Estimates for ideal, clean interfaces

## Au2O3(110) [Fdd2]/SrTiO3(110) [Pm-3m] stack
ML-r2SCAN+rVV10 results
work of separation: 2 J/m²

## Pm-3m Pd3Sn(111) on P-421m BaS3(001)
ML-r2SCAN+rVV10 results
remark: this method failed a lab check: work of separation
work of separation: 1.2 J/m²

## CuZn(110)/Zr-terminated SrZrO3(101)
ML-r2SCAN+rVV10 results
remark: this method failed a lab check: a work of adhesion's change between two substrates
work of separation: 1.1 J/m²

## Ca3BiN(110) [Pm-3m]/GeO2(01-11) [P3_121] stack
ML-r2SCAN+rVV10 results
work of separation: 2.4 J/m²

## WC(10-10) [P-6m2]/CsPbBr3(100) [Pm-3m] stack
ML-r2SCAN+rVV10 results
remark: this method failed a lab check: work of separation
work of separation: 0.6 J/m²

## Ir3Ge7(110) [Im-3m]/Ti2C(110) [Fd-3m] stack
ML-r2SCAN+rVV10 results
work of separation: 4.6 J/m²

## Ba3P2O8(0001) [R-3m]/Ca2SnO4(010) [Pbam] stack
ML-r2SCAN+rVV10 results
work of separation: 0.8 J/m²

## ZrC(100) [Fm-3m]/SiO2(001) [I-42d] stack
ML-r2SCAN+rVV10 results
remark: this method failed a lab check: work of separation
work of separation: 2.9 J/m²